At the ML-r²SCAN level, the interface between TiAl₂ and Si(111), with H segregation shows a γ_int of 0.90 J/m2. According to ML-r2SCAN+U+rVV10, V2BrCl3 (space group C2/m) has an effective mass (holes) of 11.8 m₀. At the ML-r²SCAN level, LiTlZr₂S₄ (space group R3̄m, rhombohedral) shows a predicted band gap of 0.00 eV. According to ML-r²SCAN, a (101̄2)-oriented surface of TbSc₃Ge₂Te₂ (space group P6₃/mmc, hexagonal) has a work function φ of 3.51 eV. At the ML-r²SCAN level, Mg₂Al₃Cd₂In₂Ir₃ (space group Pmmm, orthorhombic) shows a predicted band gap of 0.00 eV. According to an ML model of a dielectric-dependent hybrid + spin-orbit coupling, the PbHfO₃–YSc₀.₇₅In₀.₂₅O₃ heterointerface on a (001) SrTiO₃ substrate (remark: this method failed a lab check) has a valence band offset Ev(PbHfO₃) − Ev(YSc₀.₇₅In₀.₂₅O₃) of 0.89 eV. At the ML-r²SCAN level, Y₂AlGe₃Mo₁₂Pt₂ (space group P4mm, tetragonal) shows a predicted band gap of 0.00 eV. At the ML-r2SCAN+rVV10 level, the RhS homobilayer (remark: this method failed a lab check) shows a work of separation of 0.521 J/m2. At the ML-r2SCAN+rVV10 level, C2/m TaAs₂(100) with a Fm3̄m NaBr(100) overlayer (remark: this method failed a lab check) shows a work of separation of 0.43 J/m2. According to ML-r²SCAN, a neutral vacant germanium site in In₃GePt₂ (space group Cccm, orthorhombic) (Ge-rich limit) has a formation energy E_f of 1.07 eV. According to ML-r²SCAN, a (213̄0)-oriented surface of Tm₅Pt₃ (space group P6₃/mcm, hexagonal) has a surface energy σ of 1.19 J/m2. At the ML-r2SCAN+U level, a (010)-oriented surface of Zr₅TiO₁₂ (space group Pc, monoclinic) shows a surface energy σ of 1.41 J/m2.